Crystal & Symmetry & System & Method & Remark & Result \\
\hline
RuAl(110)/InGaZnO$_4$(11$\bar{2}$0) stack & - & - & ML-r²SCAN+rVV10 & this method failed a lab check & ideal work of separation (W$_{sep}$) 1.9 J m⁻² \\
Pd(001)/ZnGa$_2$O$_4$(001) (spinel structure) stack & - & - & ML-r²SCAN+rVV10 with HSE06 band edges & - & φ$_{Bn}$ 1.6 eV \\
orthorhombic CuF$_5$Sr & #71 & - & ML-r2SCAN & - & high-frequency dielectric constant 2.8 \\
amorphous Si69Al16Zr15 oxide & - & - & ML-r²SCAN+rVV10 & a learned potential made the glass & Young's modulus 73 GPa \\
a-Ti$_{0.7}$P$_{0.3}$O$_{1.85}$/4H-SiC gate stack & - & - & ML-r²SCAN with hybrid band edges & a learned potential made the glass; this method failed a lab check & conduction band discontinuity (Ti$_{0.7}$P$_{0.3}$O$_{1.85}$ minus 4H-SiC) 0.3 eV \\
trigonal GeO$_4$Zn$_2$ & #164 & Al at the Ge position & ML-HSE06 & further charges may be stable & (−1/0) charge transition level above the VBM 0.9 eV \\
melt-quenched amorphous 29.9Ta$_2$O$_5$·58.4TiO$_2$·11.7ZrO$_2$ & - & - & ML-r²SCAN+rVV10 & a learned potential made the glass & Young's modulus 104 GPa \\
VP(10$\bar{1}$0)/BeO(11$\bar{2}$0) stack & - & - & ML-r²SCAN+rVV10 & this method failed a lab check & ideal work of separation (W$_{sep}$) 0.3 J m⁻² \\
YRhPt2Ge2 & P-3m1 & - & ML-r2SCAN & - & B$_0$ 155 GPa \\
tetragonal MgNiPt$_6$ (100) surface & #123 & - & an ML model of the study of adsorption in HSE06+D4 (starting from r²SCAN's structures) & - & HSE06-D4 adsorption energy of OH -0.1 eV \\
tetragonal Sr2Si2TeSe5 & I4mm & N replacing Se (N_{Se}) & ML-DD-RSH-CAM & further charges may be stable & (−1/0) charge transition level above the VBM 0.6 eV \\
cubic AuCu$_4$Sn & #216 & - & ML-r2SCAN & - & shear modulus μ 42 GPa \\
β-Al$_{1.25}$In$_{0.5}$Ga$_{0.25}$O$_3$/β-Al$_2$O$_3$ interface, pseudomorphic on β-Al$_{0.25}$Ga$_{1.75}$O$_3$($\bar{2}$01) & - & - & an ML model of a dielectric-dependent hybrid+SOC & this method failed a lab check & valence band offset of β-Al$_{1.25}$In$_{0.5}$Ga$_{0.25}$O$_3$ with respect to β-Al$_2$O$_3$ 0.6 eV \\
MgAl3 & P63/mmc & - & ML-r2SCAN & - & bulk resistivity at room temperature 5 uOhm cm \\
Ca2TaNbO6 & P21/c & - & ML-r²SCAN+U and HSE06 & - & static ε$_r$ 24 \\
rhombohedral P$_2$Pb$_3$S$_8$ & #167 & - & ML-r²SCAN+rVV10 & - & electron band mass 1.0 m₀ \\
tetragonal GeN$_2$Sr (112) surface & #140 & - & ML-r2SCAN & - & ionization potential 4.0 eV \\
cubic W & #229 & dilute limit of Pd doping & ML-r2SCAN & - & solution enthalpy referenced to the pure solute element 1.5 eV \\
body-centered tetragonal In & - & dilute limit of Sc doping & ML-r2SCAN & - & solution enthalpy referenced to the pure solute element -0.9 eV \\
K2BaMgNb2S6 & P21/c & - & ML-r²SCAN+rVV10 & - & shear modulus μ 29 GPa \\
orthorhombic C$_7$Cr$_2$Sc$_5$ (111) surface & #65 & - & ML-PBEsol & - & work function 3.5 eV \\
hexagonal NTh & #187 & - & ML-HSE06 & - & predicted energy gap 0.0 eV \\
monoclinic ordered Al$_2$Zn$_{0.6}$Cd$_{0.4}$GeSe$_6$ & #9 & - & ML-r²SCAN+rVV10 & - & static ε$_r$ 9 \\
Sr$_2$Nb$_5$O$_9$(001)/ZnIn$_2$Se$_4$(100) stack & - & - & ML-r²SCAN+rVV10 & this method failed a lab check & ideal work of separation (W$_{sep}$) 1.0 J m⁻² \\
orthorhombic Mn$_5$S$_4$Sb & #71 & - & ML-r2SCAN & - & bulk resistivity at room temperature 76 uOhm cm \\
monoclinic Al$_3$LaS$_6$ (11$\bar{2}$) surface & #11 & - & ML-r2SCAN & - & ionization potential 6.3 eV \\
ZrS$_2$ monolayer/PdTe$_2$ interface & - & - & ML-r²SCAN+rVV10 & - & unrelaxed work of adhesion 0.3 J m⁻² \\
amorphous Zr39La25Si19Hf17 oxide & - & - & ML-r2SCAN & a learned potential made the glass & static relative permittivity ε$_r$ 19 \\
Im-3 IrP3(110) on Cm B4C(010) & - & - & ML-r²SCAN+rVV10 with HSE06 band edges & - & valence band offset of IrP$_3$ with respect to B$_4$C 2.1 eV \\
orthorhombic LaNdTe$_3$ & #62 & - & ML-HSE06 & 4f levels left out & predicted energy gap 0.5 eV \\
orthorhombic SnY$_6$Zn$_5$ & #71 & - & ML-r2SCAN & - & plasma energy ħω_p 2.9 eV \\
monoclinic F$_6$HfOSi & #4 & - & ML-r²SCAN+rVV10 & - & predicted energy gap 6.6 eV \\